Estimates, from a fitted model

# ML-estimated band gap [eV]
Li2ZnSiSe4: 3.1
KSrPO3 [Cmce]: 6.1
LaYRuClO4: 1.4
monoclinic PrFe3Bi4O12 [C2/c]: 2.1
In0.6Al0.4Ag1.75Sb5.75Se11: 1.0
Ba2Pr3Bi3Se8O9: 1.3
LuSr2O4: 3.3
Zn2Ag2Se3: 1.4